Output of a DFT surrogate for real and hypothetical materials:

CaMnBWO7 in C2/c was studied in ML-r2SCAN+U, where its effective hole mass equals 5 m0.
La2SeS2 in Immm was studied in ML-r2SCAN+rVV10, where its effective hole mass equals 1.2 m0.
Ca2ScAlS5 in P3_221 was studied in ML-DFT (r2SCAN), where its effective hole mass equals 1.3 m0.
Within ML-DFT (r2SCAN), C8H8N4S in P-1 is found to have an effective hole mass of 7 m0.
AgH21C24BrN7 in Pbcn was studied in ML-r2SCAN+rVV10, where its effective hole mass equals 5 m0.
N8H5SrO4 in P21/c was studied in ML-r2SCAN+rVV10, where its effective hole mass equals 15 m0.
BaGaMgSbO6 in F-43m was studied in ML-DFT (r2SCAN), where its effective hole mass equals 2.4 m0.
ZnGeSbAs in Cc was studied in ML-r2SCAN+rVV10, where its effective hole mass equals 0.23 m0.
Within ML-r2SCAN+rVV10, TaTe2Br2 in P-1 is found to have an effective hole mass of 1.7 m0.
Within ML-DFT (r2SCAN), Ca5MgNb3CoO16 in P4 is found to have an effective hole mass of 5 m0.
Within ML-HSE06 + spin-orbit coupling, CuScSeS in C2/m is found to have an effective hole mass of 0.6 m0.
La2HfO5 in Cmcm was studied in ML-DFT (r2SCAN), where its effective hole mass equals 2.4 m0.
Cs2CaCdI6 in P-3m1 was studied in ML-r2SCAN+rVV10, where its effective hole mass equals 1.3 m0.
Within ML-r2SCAN+rVV10, Ba6BiSb2P in P2_1/c is found to have an effective hole mass of 3.2 m0.
Al2GaBSe3O3 in P21/c was studied in ML-DFT (r2SCAN), where its effective hole mass equals 1.2 m0.
C14H20Cl2O2 in P2_1/c was studied in ML-r2SCAN+rVV10, where its effective hole mass equals 8 m0.